Surrogate-model predictions

When Cr migration by the interstitial mechanism in CdTe (F-43m) (zinc-blende, charge +1) is calculated with surrogate r2SCAN, the migration barrier is 0.5 eV.

When Ta-vacancy-assisted migration of Ta-site Y in bcc Ta is calculated with ML-r2SCAN, the migration barrier is 1.05 eV.